ML estimates:

[an ML model of the study of adsorption in HSE06+D4 (starting from r2SCAN+rVV10's structures)] LuPdSn in P-62m, (11-21) facet: E_ads of CO (HSE06+D4) = -1.30 eV
[ML-r2SCAN+U] Cs3Mo2O8 in C2/c: modulus of elasticity in shear = 8.2 GPa
[ML-HSE06] AgC2N3 in Pnma, (001) surface, from the bulk band edges: ionization potential (IP) = 7.13 eV
[ML-r2SCAN with HSE06 band edges] Ba4PtSn2O10 in P-1, Sn vacancy (remark: further charges may be stable): charge-state transition level (+1/0) referenced to the VBM = 0.60 eV
[ML-r²SCAN] K₄AlSi₇ON₁₁ in P3₁: modulus of elasticity in shear = 111 GPa
[ML-r²SCAN] Y₃Zr₁₂Ti₉Nb₈ in Immm: ħω_p = 2.21 eV
[ML-r2SCAN+rVV10 with HSE06 band edges] Ir(111) on KCl(110): barrier height ΦBn = 3.27 eV
[ML-r2SCAN+rVV10] Ag₂BIO₆ in Fm-3m: modulus of elasticity in shear = 40.6 GPa
[ML-r²SCAN] Y₄Rh₃Au in I4/mmm, (110) facet: surface energy = 1.20 J m⁻²
[ML-r2SCAN+rVV10] 2L-Bi₃S₄ (remark: this method failed a lab check): separation energy per unit area = 0.317 J m⁻²
[ML-HSE06] Cs₂Th₂PaAs₂P₃ in P2₁: estimated bandgap energy = 1.43 eV
[ML-r2SCAN+rVV10] amorphous Sn45In30Al25 oxide (remark: a learned potential made the glass): mass density (ρ) = 6.03 g/cm³
[ML-r²SCAN] Ni₃Cr₄O₉ in C2/c, (101) facet, from the bulk band edges: ionization potential (IP) = 5.25 eV
[ML-PBEsol] Mg3Sc7Be2Co2Cu6 in R-3m: electron-phonon resistivity at 300 K = 59 uOhm cm
[ML-r²SCAN] a-SiO₂/(Mg,Eu)Ox/a-HfO₂ (Mg:Eu = 75:25 in the interlayer) (remark: a learned potential made the glass; this method failed a lab check; the HfO2 is largely crystalline): ΔVt = -0.367 V
[ML-r²SCAN] Sc₃PtIn₂ in Cmmm, (241) facet: surface energy = 1.18 J m⁻²
[ML-r2SCAN+rVV10, quasi-harmonic to first order] MgZnCuTe₃ in Cc: r2SCAN-calculated average linear thermal expansivity at room temperature = 7.3 ppm/K
[ML-r²SCAN] Ca₂AgGa₄Al₃ in P-4m2: modulus of elasticity in shear = 33.7 GPa
[ML-r²SCAN] PdZn/H-terminated diamond(001) Schottky junction: interfacial energy σ = 1.48 J m⁻²
[ML-r²SCAN] Ti₅CrCu₃Pd₁₀ in Pmmm, (010) facet: work function = 4.47 eV
[ML-r2SCAN+rVV10] melt-quenched amorphous Zr–Ta–Si–O (19.6 at.% Zr, 6.8 at.% Ta, 5.8 at.% Si and 67.8 at.% O) (remark: a learned potential made the glass): elastic modulus = 112 GPa
[ML-r2SCAN with HSE06 band edges] tribarium silicate (Ba₃SiO₅) in I4/mcm, v_O, at the chemical potential limit most favorable to the defect (remark: further charges may be stable): formation energy ΔEf with the Fermi level at the center of the bandgap = -0.37 eV
[ML-r2SCAN+rVV10] HgMgTe₂ in R3m: average linear thermal expansion coefficient at room temperature = 4.3 ppm/K
[ML-r2SCAN with HSE06 band edges] RhPSe in P2₁3, F_Se, at the chemical potential limit most favorable to the defect (remark: further charges may be stable): formation energy ΔEf with the Fermi level at the center of the bandgap = 1.85 eV
[ML-r2SCAN+rVV10] TiN(001) on BaF₂(110) (remark: this method failed a lab check): interface separation energy = 0.59 J m⁻²
[ML-r²SCAN] ZrRuSi/α-Ga₂O₃(0001) Schottky junction: interfacial energy σ = -2.13 J m⁻²
[ML-r²SCAN] La5Mg3TiMnMo in P-3: formation energy per atom = 0.05 eV per atom
[ML-r²SCAN] Sr₂GaInO₆ in C2/m, v_O⁰, O-rich: E_f = -0.04 eV
[ML-r2SCAN+U+rVV10] (CrO)2(SO4)2·H2O in P-1, (001) surface: ionization potential (IP) = 7.74 eV
[ML-r²SCAN] CsLa₄Ta₅W₃O₂₈ in P1: formation energy per atom = -3.10 eV per atom
[ML-r²SCAN] Nb2Fe3Ge4 in Pnma, (120) surface: work function = 4.50 eV
[ML-r²SCAN] Ag₃AsSe₄ in Pmn2₁, Ag_As–As_Ag double antisite, charge: 0: E_f (close antisite pair) = 2.11 eV